Neural-network predictions for possibly hypothetical materials (not calculations)

Within ML-r2SCAN, trigonal MnFe5Ge3 (10-10) (P-31m) is found to have an electron work function of 4.63 eV.
Within ML-r2SCAN+rVV10, cubic TlSb (100) (Fm-3m) is found to have an electron work function of 4.23 eV.